Properties predicted by machine learning for real and hypothetical materials (not first-principles results).

When LaNiPt11 [P42/mmc, No. 131] is calculated with ML-DFT-r2SCAN, the LSPR quality factor −ε′/ε″ (λ = 633 nm) is 0.47.
We ran ML-DFT-r2SCAN on Co12Zn4N3 [Pnma] and found that its LSPR quality factor −ε′/ε″ (λ = 633 nm) is 0.08.
When Zr2Te3 [R-3] is calculated with ML-DFT-r2SCAN, the LSPR quality factor −ε′/ε″ (λ = 633 nm) is 0.00.
We ran ML-DFT-r2SCAN on AgGa3Rh4 [R-3m] and found that its LSPR quality factor −ε′/ε″ (λ = 633 nm) is 0.01.